formula, symmetry, case, method, ionization energy [eV]
Mg2TaN3, C2/c, "(110) facet, from the bulk band edges", ML-r²SCAN, 4.13
AlCrAgO5F3, Ima2, "(121) surface, from the bulk band edges", ML-HSE, 8.70
Gd3TcO7, Amm2, "(010) facet, from the bulk band edges", ML-r²SCAN, 4.00
Ba5Co5O14, C2, "(001) facet, from the bulk band edges", ML-HSE, 5.22